Hint: Cs3S2F9 has an ML-estimated atomic volume of 20.3 Å³/atom.
Students should remember that GdIn3B4O12 has an ML-estimated E_g of 4.8 eV.